Learned estimates of DFT results for materials that may not exist (not simulated directly).

ML-r2SCAN with HSE06's shift run on a-Ge–Sb–Te–Se (25 at.% Ge, 29 at.% Sb, 23 at.% Te and 23 at.% Se) (remark: a learned potential made the glass; this method failed a lab check) finished: predicted optical gap E_opt from Tauc extrapolation = 0.55 eV
ML-r2SCAN with HSE06's shift run on amorphous Ca41Si38B11Al10 oxynitride with 10% N (remark: a learned potential made the glass; this method failed a lab check) finished: predicted optical gap E_opt from Tauc extrapolation = 5.76 eV
ML-r2SCAN with HSE06's shift run on a-Ba₀.₃₈Te₀.₃₃Y₀.₂₉Ox (remark: a learned potential made the glass; this method failed a lab check) finished: predicted optical gap E_opt from Tauc extrapolation = 3.86 eV
ML-r2SCAN with HSE06's shift run on a-TaSiOx (Ta:Si = 83:17) (remark: a learned potential made the glass; this method failed a lab check) finished: predicted optical gap E_opt from Tauc extrapolation = 4.79 eV
ML-r2SCAN with HSE06's shift run on amorphous B66W34 oxynitride with 7% N (remark: a learned potential made the glass; this method failed a lab check) finished: predicted optical gap E_opt from Tauc extrapolation = 4.09 eV
ML-r2SCAN with HSE06's shift run on a-Ta₀.₆Ba₀.₂₁Ga₀.₁₉Ox (remark: a learned potential made the glass; this method failed a lab check) finished: predicted optical gap E_opt from Tauc extrapolation = 4.91 eV
ML-r2SCAN with HSE06's shift run on amorphous Nb53Ba47 oxide (remark: a learned potential made the glass; this method failed a lab check) finished: predicted optical gap E_opt from Tauc extrapolation = 4.81 eV
ML-r2SCAN with HSE06's shift run on amorphous Zr44Si26La20Hf10 oxide (remark: a learned potential made the glass; this method failed a lab check) finished: predicted optical gap E_opt from Tauc extrapolation = 5.47 eV